These calculated values have been blurred a little, so none is exact

At the approximate HSE06 level, the nearest-neighbour configuration of substitutional Zr on the Sc site and F on the O sublattice in cubic Sc2O3 (space group Ia-3) shows a ε(+1/0) measured down from the conduction band edge of 0.75 eV.
According to approximate HSE06, the Mg-on-Si substitution immediately neighbouring the O_i defect in beta-Si3N4 (remark: Mg_Si–O_i(0) can rearrange into a lower defect; Mg_Si–O_i can rearrange into a lower defect) has a CBM-referenced depth of ε(0/-1) of 4.69 eV.
According to approximate HSE06, a complex of a single In atom replacing Hf and La at a site normally held by Hf at nearest-neighbour separation in monoclinic HfO2 (remark: the host may rearrange around In_Hf–La_Hf(0)) has a CBM-referenced depth of ε(0/-2) of 3.96 eV.
According to approximate HSE06, a single H interstitial and a single Mg atom replacing Al on neighbouring sites in wurtzite AlN (space group P63mc) has a transition level below conduction band (0/-2) of 1.72 eV.
At the approximate HSE06 level, the 1NN complex of the Y-on-Hf substitution with substitutional Sr on the Hf site in Hf0.5Zr0.5O2 in hafnia's polar orthorhombic form, with Hf and Zr in alternate (001) planes (remark: the host may rearrange around Sr_Hf–Y_Hf(+1)) shows an energy of the +1/0 transition below the conduction band bottom of 5.41 eV.
According to approximate HSE06, Be at a Si site beside a B_C substitution in 4H-SiC (remark: B_C–Be_Si can rearrange into a lower defect) has a -2/-3 level below the conduction band minimum of 0.07 eV.
At the approximate HSE06 level, the 1NN complex of Zr substituting for Ga with the O interstitial in beta-Ga2O3 (space group C2/m) shows a distance of the +2/+1 level below the conduction band of 3.47 eV.
At the approximate HSE06 level, Re substituting for W paired with a vacant W site in tungstenite (WS2) (space group P63/mmc) shows a CBM-referenced depth of ε(0/-1) of 1.91 eV.
According to approximate HSE06, N on O's site next to a vacancy of O in hexagonal La2O3 (remark: a level of N_O–v_O may be missing) has a E_C − ε(+1/0) of 1.06 eV.
At the approximate HSE06 level, Si vacancy in HfSiO4 (space group I41/amd) (remark: v_Si(0) can rearrange into a lower defect; v_Si can rearrange into a lower defect) shows a charge transition level (0/-1) below the conduction band minimum of 5.21 eV.
At the approximate HSE06 level, a nearest-neighbor pair of Sc replacing a Ga atom and Fe in place of one Ga atom in wurtzite GaN shows a charge transition level (0/-1) below the conduction band minimum of 0.54 eV.
According to approximate HSE06, substitutional Bi on the Si site immediately neighbouring a single Au atom replacing Si in silicon has a +1/0 thermodynamic level below the CBM of 0.93 eV.